BaAgZnAs<sub>2</sub> (space group I-4m2); ML-r2SCAN+rVV10; ω<sub>p</sub>: 3.39 eV